Machine-learned estimates follow: all values approximate what the named method would give, and none is a calculation or measurement. Some random noise has been added.

Applied to an interstitial F atom captured by a vacant O site in bixbyite Sc2O3 (remark: all defects neutral), surrogate HSE06 gives the pair binding energy as 7.1 eV.
The value we adopt for the surrogate HSE06 pair binding strength (energy by which the neutral pair lies below its separate neutral constituents) of an added Na atom on top of the layer next to In substituting for Mo in monolayer MoS2 is 1.77 eV.
Entry for a pair of adjacent defects in monolayer MoTe2 comprising H substituting for Mo and the W adatom: surrogate HSE06 complex binding energy (sum of the two neutral formation energies minus that of the neutral pair) = 3.9 eV.
The surrogate HSE06 data give the neutral complex binding energy for a single W interstitial paired with a single Na interstitial at nearest-neighbour distance in CaF2 as about -0.2 eV.
We report the surrogate HSE06 complex binding energy (sum of the two neutral formation energies minus that of the neutral pair) for a single Ti interstitial adjacent to Zn at a site normally held by Ga in GaP (F-43m) as 2.5 eV.
